* Cl4NbRbS (C2): ML-DFT-r2SCAN clamped-ion permittivity ε∞ computed with the r2SCAN functional 3.42
* BiCrO6P (C2): ML-r2SCAN+U and HSE06 ε_inf 5.06
* BeGe2O7Sr2 (P-421m): ML-r2SCAN0 ε_inf 2.81
* K4SiO4 (P21/c): ML-DFT-r2SCAN clamped-ion permittivity ε∞ computed with the r2SCAN functional 2.45
* Be2GeO7Y2 (P-421m): ML-DFT-r2SCAN clamped-ion permittivity ε∞ computed with the r2SCAN functional 3.51
* ReSbTe (P213): ML-DFT-HSE06 ε_inf 18.4
* CoO7Ti3 (P-1): ML-DFT-HSE06 ε_inf 5.59
* LiGdO2 (Pnma): ML-HSE06, on the structure from r2SCAN ε_inf 3.53
* Cs4O9Re2 (P21): ML-DFT-r2SCAN ε_inf 2.84
* Ca2MoO8Te (Pm): ML-DFT-HSE06 ε_inf 3.34
* Ca3Ni2O21P6V (P-1): ML-DFT-HSE06 ε_inf 2.85
* KLiO7S2 (P-1): ML-DFT-r2SCAN ε_inf 2.24